Crystal	Space group	Theory	Result
Mg3ZnO4	Cm	ML-DFT-r2SCAN	effective mass of electrons 0.3 m₀
NaEuO2	C2	ML-DFT-r2SCAN	low-frequency dielectric constant 15